# Neural-network predictions for real and hypothetical materials

When non-crystalline Co0.51Au0.38Al0.11 is calculated with ML-DFT (r2SCAN) (remark: a learned potential made the glass), the volumetric mass density is 12.2 g/cm^3. We ran ML-r²SCAN+rVV10 on Ge0.11Sb0.53S0.36 glass (remark: a learned potential made the glass) and found that its volumetric mass density is 4.8 g/cm^3. When amorphous Hf68Al32 oxynitride with 13% N is calculated with ML-r²SCAN+rVV10 (remark: a learned potential made the glass), the volumetric mass density is 8.0 g/cm^3. When Nb0.21Te0.51Se0.28 glass is calculated with ML-r²SCAN+rVV10 (remark: a learned potential made the glass), the volumetric mass density is 5.3 g/cm^3. When Bi0.14Ge0.49Te0.19Se0.18 glass is calculated with ML-r²SCAN+rVV10 (remark: a learned potential made the glass), the volumetric mass density is 5.6 g/cm^3. We ran ML-DFT (r2SCAN) on non-crystalline Co0.7Nb0.14Si0.16 (remark: a learned potential made the glass) and found that its volumetric mass density is 8.2 g/cm^3. We ran ML-r²SCAN+rVV10 on amorphous Sn93Te7 oxynitride with 28% N (remark: a learned potential made the glass) and found that its volumetric mass density is 6.4 g/cm^3. We ran ML-r²SCAN+rVV10 on amorphous Ti61In28Ga11 oxide (remark: a learned potential made the glass) and found that its volumetric mass density is 4.9 g/cm^3.